Formula	Space group	Theory	Electrical resistivity at 300 K [μΩ cm]
Hf₆RbC₁₄	No. 164	ML-DFT (r2SCAN)	23
Ti₂CAs	No. 123	ML-DFT (r2SCAN)	27